A machine-learned model estimated all of the following values to approximate the stated functional; they are not calculations or measurements. Some random noise has been added.

In ML-estimated r²SCAN, the interfacial dopant segregation energy associated with the alpha-FeSi2 (tetragonal)/Si(001) interface with a single H interstitial (remark: an idealized interface) is -2.1 eV.
The table lists the ML-estimated r²SCAN best-site segregation energy for Al at a site normally held by Si at the interface between amorphous Tb2O3 and Si(001) (remark: an idealized interface; a learned potential made the glass) as -1.3 eV.
Note that the ML-estimated r²SCAN segregation energy per atom (most stable interface position minus a position inside the semiconductor) for La5Si3 (relaxed from COD 1531377) on Ge(111) with the Pd interstitial at the interface (remark: an idealized interface) is -2.3 eV.
Based on ML-estimated r²SCAN, the best-site segregation energy (interface minus semiconductor interior) for amorphous HfO2 on Si(001) with substitutional Ge at the interface (remark: an idealized interface; a learned potential made the glass) is estimated at 0.0 eV.
The entry for an interstitial Hf atom sitting between the PdH film and the Ge(110) surface (remark: an idealized interface) records the ML-estimated r²SCAN interfacial dopant segregation energy as -2.9 eV.
When the C49-TiSi2/Ge(111) interface with the S-on-Ge substitution (remark: an idealized interface) is treated with ML-estimated r²SCAN, the bulk-to-interface segregation energy is -4.0 eV.
Going by ML-estimated r²SCAN, the bulk-to-interface segregation energy for an extra Cr atom between lattice sites at the Si(111) face beneath a layer of Ir (fcc) (remark: an idealized interface) should be about -1.5 eV.
Result for the Zn/SiGe(110) interface with substitutional S (remark: an idealized interface), ML-estimated r²SCAN level, segregation energy per atom (most stable interface position minus a position inside the semiconductor): -2.2 eV.
